Machine-learning estimates for known or invented materials

Crystal  Space group  System  Method  Remark  Result
BaSrIn2Se5  No. 61  -  ML-r2SCAN  -  rigidity modulus 18.2 GPa
LaFe  No. 166  -  ML-r2SCAN  without LO-TO splitting  highest-frequency Γ mode without LO–TO splitting 213 cm-1
PbV12O30  No. 1  -  ML-r2SCAN+U  -  bulk elastic modulus 49.6 GPa
ZrTe2O8  No. 198  -  ML-r2SCAN+rVV10  -  me* 0.56 m_e
Ba4Tl2Ni4Ge3Te8Se5  No. 2  Ge on the Ba site (GeBa), growth conditions most conducive to defect formation  ML-r2SCAN+rVV10 with HSE06 band edges  further charges may be stable  formation energy with the Fermi level at midgap 0.99 eV
LiPbBiO3  No. 122  -  ML-r2SCAN+rVV10  -  me* 0.60 m_e
NbCr4Al  No. 216  (110)-oriented surface  ML-r2SCAN  -  workfunction 4.23 eV
Sc3PS6  No. 36  Mg incorporated on the Sc sublattice (MgSc)  ML-r2SCAN+rVV10 with HSE06 band edges  further charges may be stable  E(-/0) - E_VBM 0.44 eV
MgF2·2H2O  No. 12  -  ML-r2SCAN+rVV10  -  mh* 3.9 m_e
rhombohedral YOF(0001) grown on monoclinic MgGeO3(11-1)  -  -  ML-r2SCAN+rVV10 with HSE06 band edges  -  VBO (YOF − MgGeO3) 0.11 eV
WSi2(110)–Au(111) interface  -  -  ML-r2SCAN+rVV10  this method failed a lab check  work of separation 2.55 J m-2
LaZnAl3As4O  P3m1  (01-13) surface  ML-r2SCAN  -  ionization potential 4.88 eV